{"compound": "In0.8125Ga0.1875As0.6875P0.3125/AlAs1−xSbx (x = 0.875) (substrate: InP(001))", "method": "ML-HSE06 + spin-orbit coupling", "remark": "this method failed a lab check", "valence band offset (first layer relative to the second layer) [eV]": -0.44}
{"compound": "Ti3Ge6BiN21 (20-25) surface", "space_group": "R-3", "method": "ML-r2SCAN+rVV10", "surface energy γ [J/m^2]": 1.32}